Surrogate-model predictions

orthorhombic NiSi(001)/tetragonal Ir3Si(001) was studied in ML-r²SCAN+rVV10, where its interface separation energy equals 4.44 J m-2.

TiSi2(010) [Fddd]/cubic InP(111)A was studied in ML-r²SCAN+rVV10 (remark: this method failed a lab check: work of separation), where its interface separation energy equals 1.63 J m-2.

cubic VH2(111)/cubic Ac(110) was studied in ML-r²SCAN+rVV10, where its interface separation energy equals 1.51 J m-2.

tetragonal TiGa3(001)/trigonal Ta2N(0001) was studied in ML-r²SCAN+rVV10, where its interface separation energy equals 4.6 J m-2.